Surrogate-model predictions

The silver–oxygen complex (Ag_Si–O_C) in 4H-SiC was studied in ML-hybrid DFT (HSE06), where its binding energy E_b (positive if bound) for E_F at midgap equals 3.6 eV.
The lanthanum–carbon complex (La_Ga–C_i) in zinc blende GaAs (F-43m) was studied in ML-estimated hybrid DFT (HSE06) (remark: shallow levels aren't counted), where its (+2/+1) level's depth below the conduction band minimum equals 1.28 eV.
Hf on Ga's site next to interstitial Cu in β-Ga2O3 (C2/m) was studied in surrogate hybrid DFT (HSE06), where its binding energy E_b (positive if bound) for Hf_Ga (q = +1) + Cu_i (q = +2) -> (Hf_Ga–Cu_i) (q = +3) equals -0.78 eV.
Within ML-predicted hybrid DFT (HSE06), the oxygen–selenium complex (O_C–Se_C) in diamond (C) (remark: shallow levels aren't counted) is found to have a (+1/0) level relative to the valence band maximum of 2.27 eV.
Within ML-estimated hybrid DFT (HSE06), the germanium–oxygen complex (Ge_Si–O_Si) in Si-I is found to have a binding energy E_b (positive if bound) for E_F at the CBM of 0.41 eV.
Fe on In's site next to a vacancy of In in bixbyite In2O3 (Ia-3) was studied in ML-predicted hybrid DFT (HSE06), where its binding energy E_b (positive if bound) for neutral pair from neutral constituents equals 0.33 eV.
C on Al's site next to interstitial Cl in alpha-Al2O3 (R-3c) was studied in ML-predicted hybrid DFT (HSE06), where its binding energy E_b (positive if bound) for E_F at the CBM equals 1.32 eV.
Within estimated hybrid DFT (HSE06), the silver–yttrium complex (Ag_Hf–Y_Hf) in ordered Hf0.5Zr0.5O2 (Pc) (chemically ordered alloy) is found to have a binding energy E_b (positive if bound) for Ag_Hf (q = +1) + Y_Hf (q = 0) -> (Ag_Hf–Y_Hf) (q = +1) of 0.75 eV.
Within ML-hybrid DFT (HSE06), the carbon–nickel complex (C_Ga–Ni_i) in α-GaN is found to have a binding energy E_b (positive if bound) for E_F at midgap of 1.12 eV.
Within ML-predicted hybrid DFT (HSE06), the sulfur–zinc complex (S_O–Zn_Zr) in m-ZrO2 is found to have a binding energy E_b (positive if bound) for S_O (q = 0) + Zn_Zr (q = -2) -> (S_O–Zn_Zr) (q = -2) of 1.13 eV.
Oxygen-vacancy-assisted migration of oxygen-site selenium in zircon-type HfSiO4 (I4_1/amd) (q=+2) was studied in ML-predicted hybrid DFT (HSE06), where its migration barrier equals 2.77 eV.
Within ML-estimated hybrid DFT (HSE06), the beryllium–chromium complex (Be_i–Cr_i) in zinc blende CdTe is found to have a binding energy E_b (positive if bound) for E_F at midgap of 0.17 eV.
Migration of the nitrogen interstitial in monoclinic HfO2 (P2_1/c) (q=+3) was studied in ML-DFT (r2SCAN), where its migration barrier equals 1.93 eV.
Within ML-estimated hybrid DFT (HSE06), the nitrogen–chromium complex (N_As–Cr_i) in B3 AlAs (remark: shallow levels aren't counted) is found to have a (+2/+1) level's depth below the conduction band minimum of 1.78 eV.
Within ML-estimated hybrid DFT (HSE06), migration of the cobalt interstitial in zinc blende ZnTe (F-43m) (q=+1) is found to have a migration barrier of 0.47 eV.
Se migration by the interstitial mechanism in LiTaO3 (R3c) (rhombohedral, charge -2) was studied in ML-predicted hybrid DFT (HSE06), where its migration barrier equals 1.17 eV.
Within ML-predicted hybrid DFT (HSE06), Pt migration by the interstitial mechanism in InP (F-43m) (zinc-blende, charge +2) is found to have a migration barrier of 1.17 eV.
The oxygen–tantalum complex (O_Ti–Ta_Ti) in rutile TiO2 (P4_2/mnm) was studied in estimated hybrid DFT (HSE06), where its binding energy E_b (positive if bound) for O_Ti (q = +1) + Ta_Ti (q = +1) -> (O_Ti–Ta_Ti) (q = +2) equals 0.16 eV.
Within ML-estimated hybrid DFT (HSE06), the indium–potassium complex (In_W–K_W) in 2H-WS2 (P6_3/mmc) is found to have a binding energy E_b (positive if bound) for In_W (q = -2) + K_W (q = -1) -> (In_W–K_W) (q = -3) of -0.08 eV.
Within surrogate hybrid DFT (HSE06), the cobalt–copper complex (Co_i–Cu_i) in sinoite (Si2N2O) (remark: shallow levels aren't counted) is found to have a (0/-1) level relative to the valence band maximum of 5.78 eV.
Within ML-hybrid DFT (HSE06), the arsenic–cobalt complex (As_N–Co_i) in w-AlN (remark: shallow levels aren't counted) is found to have a (+3/+2) level's depth below the conduction band minimum of 4.87 eV.
The arsenic–titanium complex (As_O–Ti_Zn) in wurtzite ZnO (P6_3mc) was studied in ML-hybrid DFT (HSE06), where its binding energy E_b (positive if bound) for E_F at the CBM equals 1.29 eV.
Within surrogate hybrid DFT (HSE06), the sodium–lithium complex (Na_In–Li_i) in ZnGaInO4 (P2/m) (chemically ordered alloy) is found to have a binding energy E_b (positive if bound) for Na_In (q = -1) + Li_i (q = +1) -> (Na_In–Li_i) (q = 0) of 0.76 eV.
The niobium–beryllium complex (Nb_Y–Be_i) in C-type Y2O3 was studied in ML-predicted hybrid DFT (HSE06), where its binding energy E_b (positive if bound) for Nb_Y (q = +1) + Be_i (q = +2) -> (Nb_Y–Be_i) (q = +3) equals -0.23 eV.
Within surrogate DFT (r2SCAN), migration of the hydrogen interstitial in zinc blende BAs (F-43m) (q=+1) is found to have a migration barrier of 0.59 eV.
Within ML-estimated hybrid DFT (HSE06), Al on Si's site next to Be on Si's site in beta-Si3N4 (P63/m) is found to have a binding energy E_b (positive if bound) for Al_Si (q = 0) + Be_Si (q = 0) + h⁺ -> (Al_Si–Be_Si) (q = +1) of 0.68 eV.
Within surrogate DFT (r2SCAN), La migration by the interstitial mechanism in WSe2 (P63/mmc) (bulk 2H, charge +3) is found to have a migration barrier of 1.72 eV.
Fluorine-vacancy-assisted migration of fluorine-site bromine in fluorite-type CaF2 (Fm-3m) (q=+1) was studied in ML-predicted DFT (r2SCAN), where its migration barrier equals 1.84 eV.
Within estimated hybrid DFT (HSE06), the arsenic–nitrogen complex (As_O–N_O) in α-quartz SiO2 (remark: shallow levels aren't counted) is found to have a (+1/0) level relative to the valence band maximum of 2.87 eV.
Within estimated hybrid DFT (HSE06), the aluminum–cobalt complex (Al_Mg–Co_i) in rock salt MgO is found to have a binding energy E_b (positive if bound) for E_F at midgap of -0.26 eV.